Machine-learning estimates, not calculations

| Compound | Case | Method | Result |
|---|---|---|---|
| Ge-I | C_Ge-Cl_Ge pair | estimated HSE06 | binding energy of the complex formed via C_Ge(0) + Cl_Ge(0) → C_Ge–Cl_Ge(0) 0.91 eV |
| diamond cubic Si | Cu_i defect and Ti at a site normally held by Si side by side | ML-estimated HSE06 | binding energy (positive if they attract) (Ti_Si(0) + Cu_i(+1) → Ti_Si–Cu_i(+1)) 0.27 eV |
| rhombohedral LaAlO3 | Hf_Al-Zn_Al complex | ML-predicted HSE06 | charge-neutral pair binding energy 4.96 eV |
| wurtzite GaN | single O interstitial adjacent to Fe on the Ga sublattice | ML-predicted HSE06 | binding energy of the pair in charge state 0 0.21 eV |